Machine-learning estimates, not calculations

Formula	Space group	System	Functional	Remark	Result
theta-aluminum(III) oxide	C2/m, No. 12	Na dopant on an Al site complexed with a Cl dopant on an O site	ML-estimated hybrid DFT (HSE06)	shallow levels aren't counted	(0/-1) defect level above the top of the valence band 1.24 eV
rutile germanium(IV) oxide	-	migration of the Pt interstitial, doubly positive	estimated DFT (r2SCAN)	-	migration barrier 1.23 eV
β-carborundum	-	O dopant on a C site complexed with a Ge dopant on a Si site	surrogate hybrid DFT (HSE06)	-	association energy (energy cost of separating the pair) for neutral pair from neutral constituents 0.31 eV
monoclinic gallium sesquioxide	-	Te dopant on an O site complexed with a Cl dopant on an O site	ML-estimated hybrid DFT (HSE06)	-	association energy (energy cost of separating the pair) for (Cl<sub>O</sub>–Te<sub>O</sub>)<sup>•••••</sup> formed from Cl<sub>O</sub><sup>•</sup> + Te<sub>O</sub><sup>••••</sup> -0.77 eV
HfO<sub>2</sub> (hafnium(IV) oxide)	Pca2<sub>1</sub>, No. 29	Lu dopant on a Hf site complexed with a Br dopant on an O site	surrogate hybrid DFT (HSE06)	shallow levels aren't counted	(+3/+2) defect level above the top of the valence band 0.36 eV
β-trisilicon tetranitride	-	migration of the Sb interstitial, singly positive	ML-DFT (r2SCAN)	-	migration barrier 0.1 eV
3C-gallium monophosphide	-	Sb dopant on a Ga site complexed with a Na dopant on a Ga site	surrogate hybrid DFT (HSE06)	-	association energy (energy cost of separating the pair) for (Na<sub>Ga</sub>–Sb<sub>Ga</sub>)<sup>•</sup> formed from Na<sub>Ga</sub>′ + Sb<sub>Ga</sub><sup>••</sup> 0.91 eV
monoclinic zirconium(IV) oxide	-	W dopant on a Zr site complexed with an In dopant on a Zr site	ML-estimated hybrid DFT (HSE06)	-	association energy (energy cost of separating the pair) for (In<sub>Zr</sub>–W<sub>Zr</sub>)′ formed from In<sub>Zr</sub>′ + W<sub>Zr</sub><sup>×</sup> 0.11 eV
cubic indium monophosphide	F-43m, No. 216	missing P atom complexed with a Cl dopant on a P site	estimated hybrid DFT (HSE06)	-	association energy (energy cost of separating the pair) for (Cl<sub>P</sub>–V<sub>P</sub>)<sup>•••</sup> formed from Cl<sub>P</sub><sup>••</sup> + V<sub>P</sub><sup>•</sup> -0.24 eV
InGaZnO<sub>4</sub> (indium gallium zinc oxide)	P2/m, No. 10	Sb dopant on a Ga site complexed with a Ge dopant on a Ga site, an ordered alloy	estimated hybrid DFT (HSE06)	shallow levels aren't counted	(+3/+1) defect level above the top of the valence band 2.97 eV
zinc-blende gallium(III) antimonide	F-43m, No. 216	Zn dopant on a Ga site complexed with an In dopant on a Ga site	ML-estimated hybrid DFT (HSE06)	-	association energy (energy cost of separating the pair) for E<sub>F</sub> at the CBM -0.02 eV
alpha-quartz silicon(IV) oxide	-	Fe dopant on a Si site complexed with a B dopant on a Si site	ML-predicted hybrid DFT (HSE06)	-	association energy (energy cost of separating the pair) for (B<sub>Si</sub>–Fe<sub>Si</sub>)<sup>•</sup> formed from B<sub>Si</sub><sup>×</sup> + Fe<sub>Si</sub><sup>•</sup> 0.73 eV
HfSiO<sub>4</sub> (hafnium(IV) silicate)	I4<sub>1</sub>/amd, No. 141	antisite Si on the Hf sublattice complexed with a Sc dopant on a Si site	ML-predicted hybrid DFT (HSE06)	-	association energy (energy cost of separating the pair) for E<sub>F</sub> at the CBM -0.07 eV
diamond cubic elemental silicon	Fd-3m, No. 227	F interstitial complexed with substitutional Se	ML-estimated hybrid DFT (HSE06)	-	association energy (energy cost of separating the pair) for (Se<sub>Si</sub>–F<sub>i</sub>)<sup>•</sup> formed from Se<sub>Si</sub><sup>×</sup> + F<sub>i</sub><sup>•</sup> 1.49 eV
zinc-blende cadmium(II) telluride	F-43m, No. 216	H interstitial complexed with a Zn dopant on a Cd site	surrogate hybrid DFT (HSE06)	-	association energy (energy cost of separating the pair) for (Zn<sub>Cd</sub>–H<sub>i</sub>)′ formed from Zn<sub>Cd</sub><sup>×</sup> + H<sub>i</sub>′ 0.12 eV
fcc metallic silver	-	diffusion of Ag-site Sc via Ag vacancies	ML-DFT (r2SCAN)	-	migration barrier 0.61 eV
rhombohedral perovskite lanthanum aluminium oxide	-	vanadium interstitial complexed with a Hf dopant on an Al site	ML-hybrid DFT (HSE06)	-	association energy (energy cost of separating the pair) for neutral pair from neutral constituents 0.99 eV
diamond-cubic carbon	-	migration of the As interstitial, singly positive	ML-estimated DFT (r2SCAN)	-	migration barrier 4.29 eV
ordered Hf<sub>0.5</sub>Zr<sub>0.5</sub>O<sub>2</sub>	Pc, No. 7	Zn dopant on a Zr site complexed with a Fe dopant on a Zr site, an ordered alloy	ML-hybrid DFT (HSE06)	-	association energy (energy cost of separating the pair) for (Fe<sub>Zr</sub>–Zn<sub>Zr</sub>)<sup>×</sup> formed from Fe<sub>Zr</sub><sup>×</sup> + Zn<sub>Zr</sub><sup>×</sup> 0.61 eV
wurtzite gallium mononitride	P6<sub>3</sub>mc, No. 186	Y dopant on a Ga site complexed with a Nb dopant on a Ga site	surrogate hybrid DFT (HSE06)	-	association energy (energy cost of separating the pair) for (Nb<sub>Ga</sub>–Y<sub>Ga</sub>)<sup>×</sup> formed from Nb<sub>Ga</sub><sup>×</sup> + Y<sub>Ga</sub><sup>×</sup> 0.21 eV
rock-salt magnesium monoxide	-	Sn dopant on a Mg site complexed with a C dopant on an O site	ML-estimated hybrid DFT (HSE06)	shallow levels aren't counted	(0/-2) defect level above the top of the valence band 5.79 eV
cubic Y2O3	Ia-3	Zn on Y's site next to interstitial Li	ML-estimated hybrid DFT (HSE06)	shallow levels aren't counted	(+1/0) defect level above the top of the valence band 0.8 eV
2H-tungsten(IV) selenide	-	Zn dopant on a W site complexed with a Te dopant on a Se site	surrogate hybrid DFT (HSE06)	-	association energy (energy cost of separating the pair) for (Te<sub>Se</sub>–Zn<sub>W</sub>)<sup>×</sup> formed from Te<sub>Se</sub><sup>×</sup> + Zn<sub>W</sub><sup>×</sup> 0.41 eV
ZrSiO<sub>4</sub> (zirconium(IV) silicate)	I4<sub>1</sub>/amd, No. 141	Sr dopant on a Si site complexed with a Sc dopant on a Si site	estimated hybrid DFT (HSE06)	shallow levels aren't counted	(-2/-3) defect level above the top of the valence band 2.65 eV
rutile titanium(IV) oxide	-	Ni interstitial complexed with an Al dopant on a Ti site	ML-hybrid DFT (HSE06)	-	association energy (energy cost of separating the pair) for Fermi level at the host's own trapped hole's level 0.24 eV
2H-MoS2	P63/mmc	B on Mo's site next to interstitial Ni	ML-predicted hybrid DFT (HSE06)	-	association energy (energy cost of separating the pair) for (B<sub>Mo</sub>–Ni<sub>i</sub>)′′ formed from B<sub>Mo</sub>′′ + Ni<sub>i</sub><sup>×</sup> 1.46 eV
hexagonal lanthanum sesquioxide	P-3m1, No. 164	K interstitial complexed with a Cl dopant on an O site	ML-predicted hybrid DFT (HSE06)	-	association energy (energy cost of separating the pair) for (Cl<sub>O</sub>–K<sub>i</sub>)′′ formed from Cl<sub>O</sub>′ + K<sub>i</sub>′ 0.23 eV
tetragonal strontium titanium trioxide	-	missing Sr atom complexed with a B dopant on a Ti site	ML-hybrid DFT (HSE06)	-	association energy (energy cost of separating the pair) for neutral pair from neutral constituents 0.79 eV
zinc-blende aluminium arsenide	-	diffusion of As-site P via As vacancies, doubly negative	surrogate hybrid DFT (HSE06)	-	migration barrier 2.95 eV
zinc-blende SiGe	F-43m	S on Si's site next to interstitial Mn, an ordered alloy	ML-hybrid DFT (HSE06)	-	association energy (energy cost of separating the pair) for E<sub>F</sub> at the VBM -0.34 eV
wurtzite beryllium monoxide	-	Li interstitial complexed with a missing Be atom	ML-hybrid DFT (HSE06)	shallow levels aren't counted	(0/-1) defect level above the top of the valence band 1.64 eV
h-BN	P63/mmc	Ca on B's site next to interstitial H	ML-predicted hybrid DFT (HSE06)	-	association energy (energy cost of separating the pair) for (Ca<sub>B</sub>–H<sub>i</sub>)<sup>•</sup> formed from Ca<sub>B</sub><sup>×</sup> + H<sub>i</sub><sup>•</sup> 2.46 eV